formula; space group; functional; result
YPaO4; I41/amd; ML-r2SCAN; r2SCAN high-frequency relative permittivity 5.08
Na6Cd2O2(O2)3; P3m1; ML-HSE06; electronic dielectric constant 3.05
Cs2K5O2Cl3; I4/mmm; ML-HSE06; electronic dielectric constant 2.50
Tl2(HAsO3)F2; C2221; ML-r²SCAN+U and HSE06; electronic dielectric constant 3.24